| crystal | symmetry | case | functional | remark | result |
|---|---|---|---|---|---|
| GaNbVSe₄ | Cm | - | ML-r2SCAN | - | plasma frequency ωp 1.2 eV |
| melt-quenched amorphous SiLaYTiOx (Si:La:Y:Ti = 44:41:9:6) | - | - | ML-HSE06 | a learned potential made the glass | predicted E_gap (incl. tail states) 5.2 eV |
| Tl₄Cu₄Te₂As₂S₉ | P1 | V_{Cu} defect | ML-HSE06 | further charges may be stable | (0/1-) defect level above the top of the valence band 0.1 eV |
| ScWC₂ | R-3m | neutral V_{C} defect, C-rich | ML-r2SCAN | - | ΔEf -0.2 eV |
| BaGa₂Ti₂O₈ | P2₁/c | N_{O} defect | ML-DD-RSH-CAM | further charges may be stable | (0/1-) defect level above the top of the valence band 4.5 eV |
| RaCo₈Ga₁₂O₃ | P3m1 | - | ML-r2SCAN | - | shear modulus μ 51 GPa |
| YbIrGe | Pnma | - | ML-r2SCAN | - | electrical resistivity at 300 K 52 micro-ohm cm |
| zirconia with a Lu₃Os overlayer | - | - | ML-r2SCAN | a learned potential made the glass; this method failed a lab check | effective gate work function φm,eff 3.6 eV |
| Ru₆RhZr | P-6m2 | (11-28) facet | ML-r2SCAN | - | γ_surf 2.6 J/m² |
| Rb4CaBe2Ge7Br24 | I-4 | - | ML-HSE06 | - | predicted band gap 3.5 eV |
| RaGa₄Sb₂Se₁₀ | Pm | - | ML-r2SCAN and r2SCAN+rVV10 | - | static dielectric constant 17 |
| Mn₄NiRh₂N₄ | R3m | - | ML-HSE06 | - | predicted band gap 0.0 eV |
| Ba4Sb2O9 | P63/m | (10-10) surface | ML-r2SCAN | - | γ_surf 0.8 J/m² |
| FePdPtAlO₆ | Cccm | - | ML-r2SCAN+U | - | predicted band gap 0.8 eV |
| melt-quenched amorphous Si-Ta-Y-O-N (cation ratio Si:Ta:Y = 58:28:14, N/(N+O) = 0.2) | - | - | ML-r2SCAN | a learned potential made the glass | form. energy -2.6 eV/atom |
| BaMg₂V₂O₈ | R-3m | (01-15) facet, from the bulk band edges | ML-r2SCAN | - | valence band maximum below the vacuum level 7.6 eV |
| C₁₃H₁₂N₂O₄S₂ | P-1 | - | ML-r2SCAN+rVV10 | - | effective mass of holes 9 m_0 |
| Sr₁₀Zr₃Pb₂O₂₀ | Pbcm | - | ML-r2SCAN | - | average electron effective mass 0.6 m_0 |
| platinum | Fm-3m | isolated Ga impurity | ML-r2SCAN | - | solution energy relative to the elemental solute -1.8 eV |
| Cs₂TlBiS₃ | P-1 | - | ML-r2SCAN+rVV10 | - | effective mass of holes 4 m_0 |
| Ba3Sc2O5S | P4/mmm | - | ML-r2SCAN, quasi-harmonic to first order | - | average linear CTE at 300 K (r2SCAN) 12 ×10⁻⁶ K⁻¹ |
| Sr₂MnNb₂VBiO₁₀ | Cm | - | ML-HSE06 | - | predicted band gap 1.6 eV |
| Na₄Li₂ZrHf₃Te₉ | P3m1 | - | ML-r2SCAN | - | bulk elastic modulus 38 GPa |
| KBa₄SiP₄S₉ | Cmce | (010) facet | ML-r2SCAN | - | γ_surf 0.3 J/m² |
| Cd₂TeAs₄ | Pnma | Hᵢ defect | an ML model of the study of a defect (r2SCAN, against HSE06's band edges) | further charges may be stable | mid-gap defect formation energy in the most favourable chemical-potential limit 1.4 eV |
| vanadium metal | Pm-3n | isolated Ta impurity | ML-r2SCAN | - | solution energy relative to the elemental solute 0.3 eV |
| Zn₇Mo₆O₂₄ | Pna2₁ | - | ML-r2SCAN+U | - | average electron effective mass 12 m_0 |
| HfAlBiCl10 | Pmc21 | (001) surface | ML-r2SCAN | - | valence band maximum below the vacuum level 8.3 eV |
| film of Hf₂La₂O₇ on Ge₇Sn | - | - | ML-r2SCAN with hybrid band edges | a learned potential made the glass; this method failed a lab check | conduction-band offset ΔEc (insulator relative to the semiconductor) 3.3 eV |
| Zr₃Tc₂Pd | P-3m1 | (10-12) facet | ML-PBEsol | - | WF 4.2 eV |
| RbAmTe₄ | P4/nbm | neutral V_{Te} defect, Te-rich | ML-r2SCAN | - | ΔEf 1.0 eV |
| silver plumbite | C2/c | - | ML-r2SCAN | - | ΔEf -0.6 eV/atom |